Estimates, from a fitted model

For each compound: ML-estimated enthalpy of formation from the elements [eV/atom]; ML-estimated Debye characteristic temperature [K]; ML-estimated volume per atom [Å³]; ML-estimated bulk modulus B [gigapascals]
N6O5 (P3221, trigonal) is 0.18 194 13.91 6.6
BFO is -2.82 388 11.22 15.9
Zn13Cr is -0.05 310 14.85 85
Ge2Br2O is -0.89 161 25.9 14.6
MgH4SeO6 (C2/c, monoclinic) is -1.39 408 10.14 35.2
KF5 is -1.11 194 15.62 11.5
rubidium tetrachloroplatinate (Rb2PtCl4) is -1.58 148 31.9 13.4
Na2HfO3 is -2.91 446 12.51 87
Li3Rh2 is -0.14 335 13.72 75
Mo2GeH4Br10 (Fddd, orthorhombic) is -0.61 132 25.5 11.9
Li2PdF4 is -2.51 384 11.49 51
NiGa2 is -0.34 341 14.82 117
Al3Ag5F14 is -2.63 289 12.73 62
Na3MoN3 (Cc, monoclinic) is -0.47 385 15.28 48.1
titanium(IV) phosphide (Ti3P4) is -1.08 541 15.92 117
TaTe12 is -0.10 147 33.0 24.9